Estimates only: a machine-learned model predicted what each named method would give, and no value below is a calculation or measurement. Some random noise has been added.

The ML-HSE06 hybrid DFT number for the binding energy (positive if they attract) (between neutral defects) of a Zn substitutional adjacent to a Bi substitutional in Si is 1.88 eV.
Note that the ML-HSE06 hybrid DFT total cluster binding energy for a vacancy with one Sn and two Al on neighbouring lattice sites in diamond-cubic Ge (Fd-3m) (remark: all defects neutral) is 1.8 eV.
According to ML-HSE06 hybrid DFT, the association energy (neutral defects, positive = bound) for Zn_i-Zn_i in zinc-blende Si0.5Ge0.5 (F-43m, modeled as an ordered alloy) equals 1.14 eV.
For the binding energy (positive if they attract) (between neutral defects) of the W-In pair (WGe–InGe) in zinc blende SiGe (alloy with ordered site occupancy), ML-HSE06 hybrid DFT yields 0.43 eV.
In the case of F on Si's site next to interstitial Ru in diamond cubic Si (Fd-3m), the complex binding energy (positive means attraction) for neutral defects from ML-HSE06 hybrid DFT is about 2.69 eV.
When the calcium-manganese pair ($\mathrm{Ca_{Si}}$–$\mathrm{Mn_{Si}}$) in diamond cubic silicon is treated with ML-HSE06 hybrid DFT, the association energy for neutral defects (positive if bound) is 1.5 eV.
When a Sc–H defect pair (Sc_Si–H_i) in Si is treated with ML-HSE06 hybrid DFT, the binding energy for neutral pair from neutral constituents (> 0 is attractive) is about 2.6 eV.
Note on the Hf_i–Se_Si center in diamond cubic Si (Fd-3m, No. 227): association energy (> 0 is attractive) for neutral defects with ML-HSE06 hybrid DFT is 0.81 eV.
The ML-HSE06 hybrid DFT result for the pair binding energy for neutral defects (positive means attraction) of the Ge–W complex (Ge_Si–W_i) in Si-I is 0.27 eV.
For a complex of one vacancy and one S and one B on adjoining lattice sites in α-Ge (remark: all defects neutral), we find the ML-HSE06 hybrid DFT total binding energy to be about 2.18 eV.
In the case of a ruthenium–sulfur defect pair (RuSi–SGe) in zinc blende SiGe (compositionally ordered alloy), the E_bind (> 0 is attractive) for neutral defects from ML-HSE06 hybrid DFT is 1.99 eV.
The binding energy (neutral defects, isolated defects minus complex) obtained with ML-HSE06 hybrid DFT for a Sb–Ni defect pair (Sb_Ge–Ni_i) in zinc blende SiGe (atomically ordered alloy) is about 0.3 eV.
The ML-HSE06 hybrid DFT data give the binding energy (positive if they attract) (between neutral defects) for a pair made of an Ag substitutional on Ge and a Pd interstitial in zinc-blende SiGe (an ordered alloy) as 1.5 eV.
The ML-HSE06 hybrid DFT functional places the pair binding energy for neutral defects (positive if bound) for interstitial C next to interstitial O in diamond-cubic Ge (Fd-3m) at 0.5 eV.
The incremental binding energy (separate cluster and interstitial minus the combined complex, all neutral) obtained with ML-HSE06 hybrid DFT for interstitial Au added to the SV complex in Si (elemental silicon) is about 4.7 eV.
Applied to an extra W atom between lattice sites bound to a complex of one vacancy and two B on adjoining lattice sites in Si, ML-HSE06 hybrid DFT gives the capture energy (drop in energy on adding one neutral interstitial to the neutral cluster) as 3.92 eV.
Result for the complex formed when a single Pd interstitial joins a vacant site bordered by three Be in substitutional positions in diamond cubic Si (Fd-3m) (remark: all defects neutral), ML-HSE06 hybrid DFT level, interstitial-to-cluster binding energy: about 2.68 eV.
The ML-HSE06 hybrid DFT trap binding energy (last interstitial only, all species neutral, positive if trapped) for N at an interstitial site held at a vacant site bordered by two As in substitutional positions in Si-I is about 2.6 eV.
